TaAg<sub>2</sub>KSe<sub>4</sub> (space group Ama2, no. 40)
functional: ML-r2SCAN+rVV10
formation energy: -0.74 eV/atom

Se<sub>38</sub>Ga<sub>29</sub>Si<sub>24</sub>Sb<sub>9</sub> glass
functional: ML-DFT-r2SCAN
remark: a learned potential made the glass
total dielectric constant (electronic + ionic): 13.9